Values estimated by a neural network for real and hypothetical materials

ML-r2SCAN+U run on orthorhombic SrCoO₃ (Pna2₁, #33) finished: phonon zero-point energy E_ZP = 66.1 meV atom⁻¹
ML-r2SCAN+U run on monoclinic MgSc₂CuP₄O₁₅ (C2/c, #15) finished: phonon zero-point energy E_ZP = 93 meV atom⁻¹
ML-r2SCAN meta-GGA run on rhombohedral Zr₃Ta₂B₅ (R3̄m, #166) finished: phonon zero-point energy E_ZP = 69.0 meV atom⁻¹
ML-r2SCAN meta-GGA run on monoclinic PrEr₃SiS₈ (P2/c, #13) finished: phonon zero-point energy E_ZP = 39.9 meV atom⁻¹
ML-r2SCAN meta-GGA run on cubic Mn₃Fe₂C (P4₁32, #213) finished: phonon zero-point energy E_ZP = 48.8 meV atom⁻¹
ML-r2SCAN+rVV10 run on trigonal CsCd₃Te₂ (P3̄m1, #164) finished: phonon zero-point energy E_ZP = 14.8 meV atom⁻¹
ML-r2SCAN meta-GGA run on orthorhombic AgAlTiS₄ (Imma, #74) finished: phonon zero-point energy E_ZP = 40.9 meV atom⁻¹
ML-r2SCAN+U run on cubic CdSm₂O₄ (Fd3̄m, #227) finished: phonon zero-point energy E_ZP = 50.5 meV atom⁻¹
ML-r2SCAN meta-GGA run on ScAgSn (F-43m) finished: phonon zero-point energy E_ZP = 26.7 meV atom⁻¹
ML-r2SCAN meta-GGA run on orthorhombic BaNi₂OP₂ (Pmmn, #59) finished: phonon zero-point energy E_ZP = 45.9 meV atom⁻¹
ML-r2SCAN meta-GGA run on Ti4Ge3Si (P21/m) finished: phonon zero-point energy E_ZP = 43.1 meV atom⁻¹
ML-r2SCAN meta-GGA run on K2O (Fm-3m) finished: phonon zero-point energy E_ZP = 30.7 meV atom⁻¹
ML-r2SCAN meta-GGA run on triclinic Ta₃CuBi₃Br₂O₁₈ (P1̄, #2) finished: phonon zero-point energy E_ZP = 62.8 meV atom⁻¹
ML-r2SCAN+rVV10 run on rhombohedral MgAl₂Se₂S₂ (R3̄m, #166) finished: phonon zero-point energy E_ZP = 44.9 meV atom⁻¹
ML-r2SCAN meta-GGA run on monoclinic GeAgScSe₃ (P2₁/m, #11) finished: phonon zero-point energy E_ZP = 24.0 meV atom⁻¹
ML-r2SCAN meta-GGA run on Cs2NaAlH6 (P3) finished: phonon zero-point energy E_ZP = 111 meV atom⁻¹
ML-r2SCAN meta-GGA run on orthorhombic Sr₂ZnHfS₅ (Cmc2₁, #36) finished: phonon zero-point energy E_ZP = 34.1 meV atom⁻¹
ML-r2SCAN meta-GGA run on Sr4ScS2O3 (Pca21) finished: phonon zero-point energy E_ZP = 40.6 meV atom⁻¹
ML-r2SCAN meta-GGA run on monoclinic Li₂InRhO₄ (P2/m, #10) finished: phonon zero-point energy E_ZP = 63.2 meV atom⁻¹
ML-r2SCAN+rVV10 run on monoclinic K₄CaFe₇Se₁₂ (C2/c, #15) finished: phonon zero-point energy E_ZP = 27.1 meV atom⁻¹
ML-r2SCAN meta-GGA run on trigonal Li₂BaZrO₄ (P3₁21, #152) finished: phonon zero-point energy E_ZP = 62.8 meV atom⁻¹
ML-r2SCAN meta-GGA run on cubic LiAl₅S₈ (F4̄3m, #216) finished: phonon zero-point energy E_ZP = 52.6 meV atom⁻¹
ML-r2SCAN+rVV10 run on orthorhombic Ba₃RaTe₄ (Cmmm, #65) finished: phonon zero-point energy E_ZP = 14.6 meV atom⁻¹
ML-r2SCAN+rVV10 run on Cs2SrGeBr6 (P-1) finished: phonon zero-point energy E_ZP = 15.0 meV atom⁻¹